Output of a DFT surrogate.

ML-r2SCAN+rVV10 run on Ga–As–Se glass (52 at.% Ga, 31 at.% As and 17 at.% Se) (remark: a learned potential made the glass) finished: Young's modulus = 62 GPa
ML-r²SCAN run on LaMgPd4Al2 (R-3m) finished: energy of formation = -0.82 eV/atom
an ML model of a dielectric-dependent hybrid + SOC run on β-Al0.5Ga1.5O3–β-Al0.75In0.5Ga0.75O3 heterointerface on a (001) β-Al0.5In0.5GaO3 substrate (remark: this method failed a lab check) finished: hole barrier from the first layer into the second = 0.04 eV
ML-r2SCAN on a learned potential's paths run on BaSrZr2Ge2O10 (P1), Ba vacancy (V_{Ba}) diffusion, ion charge: 2, path: the easiest finished: migration barrier = 2.43 eV
ML-HSE06 + SOC run on In0.1875Ga0.8125As0.25Sb0.75–AlP heterointerface on a (001) In0.3125Ga0.6875As substrate (remark: this method failed a lab check) finished: hole barrier from the first layer into the second = 1.57 eV
ML-r2SCAN+rVV10 run on K2PbO3 (Pnma), (101) surface finished: ionization energy = 3.98 eV
ML-HSE06 run on AuAlSe2 (Ibam) finished: predicted band gap = 1.91 eV
ML-HSE06 run on SrYAgF6 (P-31c) finished: predicted band gap = 5.07 eV